Within ML-DFT-r2SCAN, Th2Ga2Ge2PtRh3 in I-4m2 is found to have a R_min at the reflectivity dip of 43.9 %.

Within ML-r2SCAN+U, the (01-12) surface of Ba3NiSb2O9 in P-3m1 is found to have a predicted band gap energy at the crystal face of 1.09 eV.